Hf2GeSi3 (space group #20)
functional: ML-DFT-r2SCAN
bulk modulus: 137 GPa

Sr2Zr3Cd3O13 (space group #15)
functional: ML-DFT-r2SCAN
bulk modulus: 120 GPa

GaSrTi4Si8O24 (space group #12)
functional: ML-DFT-r2SCAN
bulk modulus: 75 GPa

Co7Al (space group #229)
functional: ML-DFT-r2SCAN
bulk modulus: 196 GPa

La6MgSi2 (space group R-3)
functional: ML-DFT-r2SCAN
bulk modulus: 35.3 GPa

La3Zn8Ni19 (space group #121)
functional: ML-r²SCAN+rVV10
bulk modulus: 146 GPa

Mg4ZrZn3Ni3Au (space group #160)
functional: ML-DFT-r2SCAN
bulk modulus: 100 GPa

Ruddlesden–Popper Cs3Cd2Cl7
functional: ML-r²SCAN+rVV10
bulk modulus: 27.3 GPa

NdHfSbO6 (space group P312)
functional: ML-DFT-r2SCAN
bulk modulus: 148 GPa

Y6SiNb2 (space group #12)
functional: ML-DFT-r2SCAN
bulk modulus: 57 GPa

Y3NiSn2 (space group #166)
functional: ML-r²SCAN+rVV10
bulk modulus: 72 GPa

La2PdSn8 (space group P4/mmm)
functional: ML-DFT-r2SCAN
bulk modulus: 61 GPa

BaLaB (space group P4/nmm)
functional: ML-r²SCAN+rVV10
bulk modulus: 18.1 GPa

Ca5GaSi2Ir4Pt2 (space group #166)
functional: ML-DFT-r2SCAN
bulk modulus: 117 GPa

CsZnSrSb2 (space group #119)
functional: ML-DFT-r2SCAN
bulk modulus: 22.9 GPa

LuScBe2Zn2Te6 (space group #12)
functional: ML-DFT-r2SCAN
bulk modulus: 44.5 GPa

YRh2Ga2 (space group #225)
functional: ML-r²SCAN+rVV10
bulk modulus: 140 GPa

RbNaLaTaO5 (space group #129)
functional: ML-DFT-r2SCAN
bulk modulus: 78 GPa

YTi2Ge2 (space group I4/mmm)
functional: ML-DFT-r2SCAN
bulk modulus: 106 GPa

LiCuAl2Ge4N8 (space group #1)
functional: ML-DFT-r2SCAN
bulk modulus: 184 GPa

Y2Ga3Zn2 (space group #12)
functional: ML-DFT-r2SCAN
bulk modulus: 81 GPa

CaReN3 (space group #4)
functional: ML-DFT-r2SCAN
bulk modulus: 58 GPa

La2ScPd3Sn4 (space group #115)
functional: ML-DFT-r2SCAN
bulk modulus: 89 GPa

Ba5SrAu5 (space group #12)
functional: ML-DFT-r2SCAN
bulk modulus: 23.7 GPa